Calculated results with some random noise added

approximate HSE06 gives the F(O)–H(i) complex in ordered Hf0.5Zr0.5O2 in #7 (ordered arrangement of the alloy atoms) an E_bind (isolated defects minus complex) for F(O)• + H(i)′ -> (F(O)–H(i))× of -0.3 eV. approximate HSE06 gives the Ga(Si)–Si(C) complex in 4H-SiC in #186 (remark: Ga_Si–Si_C(+5) can rearrange into a lower defect; Ga_Si–Si_C(+5) may not be converged; Ga_Si–Si_C can rearrange into a lower defect) an E_bind (isolated defects minus complex) for Ga(Si)× + Si(C)• + 4 h⁺ -> (Ga(Si)–Si(C))••••• of 1.61 eV. approximate HSE06 gives the Sc(Hf)–Ta(Hf) complex in hafnium oxide (HfO2) in #29 (remark: some electrons of Sc_Hf–Ta_Hf(-5) may be the host's own; Sc_Hf–Ta_Hf(-5) may not be converged; some electrons of Sc_Hf–Ta_Hf(-6) may be the host's own; Sc_Hf–Ta_Hf(-6) may not be converged) a transition level ε(-6/-5) measured from the VBM of 5.83 eV. approximate HSE06 gives diffusion of the Ca(Al)-Va(Al) complex in θ-Al2O3 in #12 (4- charge state) (remark: r2SCAN's barrier changed by +0.33 eV from the smaller supercell to the larger, so it may not be converged in the cell's size) a barrier to migration in the [0 1 0] direction of 3.25 eV. approximate HSE06 gives the As(N)–Si(Ga) complex in wurtzite GaN in #186 an E_bind (isolated defects minus complex) for neutral defects of -0.14 eV. approximate HSE06 predicts that a vacancy of Si next to interstitial F in diamond cubic Si in Fd-3m has an E_bind (isolated defects minus complex) for E_F at midgap of 2.88 eV. approximate HSE06 predicts that the Mg(Ti)–Nb(Ti) complex in tetragonal TiSrO3 (remark: sensitive to the host's soft mode; the perfect host can distort, which the reference lacks) has an E_bind (isolated defects minus complex) for E_F at midgap of -0.13 eV. approximate HSE06 predicts that the C(Si)–Zr(Si) complex in low quartz (SiO2) (remark: C_Si–Zr_Si(-2) has rearranged away from the named sites; the host may rearrange around C_Si–Zr_Si(-2)) has a transition level ε(-2/-1) measured down from the CBM of 1.64 eV. approximate HSE06 gives the P(Si)–Ti(Si) complex in beta-Si3N4 in #176 (remark: some electrons of P_Si–Ti_Si(-3) may be the host's own) an E_bind (isolated defects minus complex) for P(Si)′′ + Ti(Si)′ -> (P(Si)–Ti(Si))′′′ of -0.19 eV. approximate r2SCAN predicts that diffusion of the Al(B)-Va(B) complex in zinc-blende BN in #216 (3- charge state) has a migration energy (E_m) for three-dimensional transport of 3.44 eV.